Calculated results with some random noise added

Crystal	Symmetry	System	Theory	Remark	Result
4H-SiC	-	H atom at an interstitial site beside substitutional B on the C sublattice	approximate HSE06	-	binding energy (positive if they attract) (B_C(-1) + H_i(-1) → B_C–H_i(-2)) -0.41 eV
α-Al2O3	-	Y_Al-Zn_Al pair	approximate HSE06	-	0/-1 level relative to the VBM 1.26 eV
wurtzite AlN	P63mc	Al vacancy	approximate HSE06	v_Al can rearrange into a lower defect	0/-1 ionization level above the VBM 2.09 eV
m-HfO2	-	Ca_Hf substitution paired with Si replacing a Hf atom	approximate HSE06	the host may rearrange around Ca_Hf–Si_Hf(0); the host may rearrange around Ca_Hf(0)	binding energy (positive if they attract) (Ca_Hf(0) + Si_Hf(0) → Ca_Hf–Si_Hf(0)) 1.61 eV